Compound, Symmetry, Theory, High-frequency dielectric constant ε_∞ (r2SCAN)
InPS4, "I-4, #82", ML-r2SCAN, 5.2